These notes report only estimates from a machine-learned model of what the named methods would give, not calculations or measurements. Some random noise has been added.

For the Se–Br complex (Se_{O}–Br_{O}) in A-lanthanum sesquioxide, the estimated HSE06 hybrid DFT binding energy (positive if they attract) (between neutral defects) is about -1.0 eV.
Estimated binding energy (positive if they attract) (between neutral defects) for the Zr–Hf complex (Zrᵢ–Hfᵢ) in zinc-blende Si₀.₅Ge₀.₅ (ordered alloy) (estimated HSE06 hybrid DFT): about 2.09 eV.
Method: estimated r2SCAN meta-GGA; property: segregation energy (energy change on moving the dopant from inside the semiconductor to its most stable interface site); structure: an interface between Co and SiGe(110) containing the indium-on-Si substitution (remark: an idealized interface); value: -0.62 eV.
With exchange and correlation described by estimated HSE06 hybrid DFT, the pairing energy (energy released on pairing) for neutral defects for Be on Si's site next to Se on Si's site in diamond cubic Si (Fd-3m) is about 2.45 eV.
With the estimated r2SCAN meta-GGA functional, the relaxed separation energy per unit area for CoSi$_{2}$(111) (fluorite structure) covered first with nitrogen impurities at 2.5e14 cm⁻² and then with Sn(100) (remark: not checked against measurements) works out to about 1.2 J/m^2.
For reference, the estimated r2SCAN meta-GGA bulk-to-interface segregation energy for the Au_i defect at the interface between Ca$_{5}$Si$_{3}$ and Ge(001) (remark: an idealized interface) is -3.68 eV.
For the pair binding energy (neutral pair from neutral constituents, positive means attraction) of Sb on O's site next to interstitial Hf in alpha-SnO (P4/nmm), estimated HSE06 hybrid DFT yields 0.4 eV.
Note that the estimated r2SCAN meta-GGA interface segregation energy (referenced to the dopant inside the semiconductor, negative if the best interface site attracts it) for a single cobalt interstitial at the interface between Nb (bcc) and SiGe(001) (remark: an idealized interface) is -2.7 eV.
According to estimated HSE06 hybrid DFT, the defect-pair binding energy (all species neutral, positive for attraction) for a defect pair in MoS$_{2}$ monolayer with a vacant Mo site next to the Ti_Mo substitutional defect equals about 0.4 eV.
The estimated r2SCAN meta-GGA data give the segregation energy for the Ti (hcp)/Ge(110) heterointerface hosting an extra iron atom between lattice sites (remark: an idealized interface) as -2.9 eV.
Estimated r2SCAN meta-GGA | an interstitial platinum atom at the interface of amorphous Zr$_{0.7}$La$_{0.3}$O$_{1.85}$ on Si(001) (remark: an idealized interface; a learned potential made the glass) | segregation energy (dopant energy at the best interface site minus that inside the semiconductor) | -0.5 eV
If estimated r2SCAN meta-GGA is used for Na(110) bonded to TaN(001) (rock salt structure) with 8.7e14 atoms/cm² of oxygen in between (remark: not checked against measurements), the resulting relaxed film-substrate work of separation is about 2.62 J/m^2.
For Bi(0001)/NiSi$_{2}$(110) (fluorite structure) with 7.3e14 atoms/cm² of fluorine between film and substrate (remark: not checked against measurements), estimated r2SCAN meta-GGA gives the relaxed work of adhesion as 0.2 J/m^2.
The relaxed work of separation (impurity left on the energetically preferred surface) that estimated r2SCAN meta-GGA assigns to the Sr(001)/ZrC(001) (rock salt structure) interface after the addition of 10.4 hydrogen atoms per square nanometre (remark: not checked against measurements) is about 0.7 J/m^2.
The estimated r2SCAN meta-GGA data give the dopant segregation energy for a substitutional antimony atom located at the SiGe(001)/Ga boundary (remark: an idealized interface) as -1.2 eV.
Estimated work of separation (relaxed separated slabs minus the joined interface, per unit area, with the impurity on its preferred side) for Na(110) in contact with SrF$_{2}$(111) (fluorite structure) across an interface containing sulfur at 1.17 monolayer coverage (remark: not checked against measurements) (estimated r2SCAN meta-GGA): 0.0 J/m^2.
